ML-HSE predicts that K2HfF6 [P-3m1] has a n of 1.431.
ML-HSE predicts that Mn1 O32 P8 Rb2 Ti5 [C2/c] has a n of 1.75.
ML-r2SCAN+U+rVV10 and HSE06 gives FeF4 (iron tetrafluoride) [P4_2/mnm] a n of 1.72.
ML-HSE predicts that the magnesium hafnium nitride Mg4HfN4 [P-1] has a n of 2.25.
ML-HSE gives CrAsO4 (chromium arsenate) [Imma] a n of 1.85.
ML-HSE gives phenakite-type LiGaGeO4 a n of 1.67.
ML-r2SCAN and r2SCAN+rVV10 gives ordered In2Te0.75Se4S0.25 [I4/m] a n of 3.03.
ML-HSE predicts that Ba2 Bi1 Ca2 O1 Sb1 [I4mm] has a n of 2.84.